Estimated by a model fitted to DFT

NdMg₂(110) (Fd3̄m)/CoSn₂(101) (I4/mcm) junction; surrogate r2SCAN+rVV10; work of interfacial separation 2.2 J/m2
NdHg(100) (Pm3̄m)/LaRu₂(100) (Fd3̄m) junction; surrogate r2SCAN+rVV10; work of interfacial separation 3.5 J/m2
IrGe(011) (Pnma)/MoP(101̄1) (P6̄m2) junction; surrogate r2SCAN+rVV10; work of interfacial separation 3 J/m2
P63/mmc Hf(10-10) on I4/mmm MoSi2(001); surrogate r2SCAN+rVV10; work of interfacial separation 4.3 J/m2
Pnnm FeAs2(010) on Pnma CaTiO3(010); surrogate r2SCAN+rVV10; work of interfacial separation 0.5 J/m2
Ir₂Si(001) (Pnma)/RbYS₂(0001) (R3̄m) junction; surrogate r2SCAN+rVV10 (remark: this method failed a lab check: work of separation); work of interfacial separation 0.4 J/m2
K(110) (Im3̄m)/HfSi₂(010) (Cmcm) junction; surrogate r2SCAN+rVV10; work of interfacial separation 1 J/m2
I4/m Nb21S8(100) on Cmcm TaB(001); surrogate r2SCAN+rVV10; work of interfacial separation 4.5 J/m2
Pt₃Ge(101) (I4/mcm)/Ho(0001) (P6₃/mmc) junction; surrogate r2SCAN+rVV10; work of interfacial separation 4.3 J/m2
C(100) (Fd3̄m)/AlInP₂(001) (P4̄m2) [zincblende (100)] junction; surrogate r2SCAN+rVV10; work of interfacial separation 2.9 J/m2
CuSe₂(010) (Pnnm)/BiVO₄(010) (C2/c) junction; surrogate r2SCAN+rVV10 (remark: this method failed a lab check: work of separation); work of interfacial separation 0.4 J/m2
I41/amd YSi2(001) on Fm-3m Ag(100); surrogate r2SCAN+rVV10; work of interfacial separation 2.5 J/m2
YPt₃(100) (Pm3̄m)/Ag₂SiS₃(001) (P2₁/c) junction; surrogate r2SCAN+rVV10 (remark: this method failed a lab check: work of separation); work of interfacial separation 1.6 J/m2
Hf₂Ge(101) (I4/mcm)/Er(101̄0) (P6₃/mmc) junction; surrogate r2SCAN+rVV10; work of interfacial separation 2.8 J/m2
PdCu₃(100) (Pm3̄m)/Ca₃Ti₂O₇(110) (Cmc2₁) junction; surrogate r2SCAN+rVV10 (remark: this method failed a lab check: work of separation); work of interfacial separation 1.1 J/m2
Rb₂SnCl₆(100) (Fm3̄m)/SrCl₂(110) (Fm3̄m) junction; surrogate r2SCAN+rVV10; work of interfacial separation 0.2 J/m2
Co(0001) bonded to orthorhombic perovskite-structured LaGaO₃(100); surrogate r2SCAN+rVV10 (remark: this method failed a lab check: a work of adhesion's change between two substrates); work of separation (WoS) 1.6 J/m2
Ir(111) (Fm3̄m)/Ru(101̄1) (P6₃/mmc) junction; surrogate r2SCAN+rVV10; work of interfacial separation 6.1 J/m2
YMg(110) (Pm3̄m)/BaCO₃(001) (Pnma) junction; surrogate r2SCAN+rVV10 (remark: this method failed a lab check: work of separation); work of interfacial separation 1 J/m2
Fm-3m Cu(111) on P-6m2 MoC(11-20); surrogate r2SCAN+rVV10; work of interfacial separation 3.4 J/m2
YSi₂(101̄0) (P6/mmm)/YbSi₂(112̄1) (P6/mmm) junction; surrogate r2SCAN+rVV10; work of interfacial separation 1.7 J/m2
YbPd(111) (Pm3̄m)/ScB₂(0001) (P6/mmm) junction; surrogate r2SCAN+rVV10; work of interfacial separation 4.1 J/m2
WSi₂(001) (I4/mmm)/Cr(110) (Im3̄m) junction; surrogate r2SCAN+rVV10; work of interfacial separation 3.8 J/m2
Cu(110) (Fm3̄m)/Cr₂O₃(011̄2) (R3̄c) junction; surrogate r2SCAN+rVV10 (remark: this method failed a lab check: work of separation); work of interfacial separation 1.7 J/m2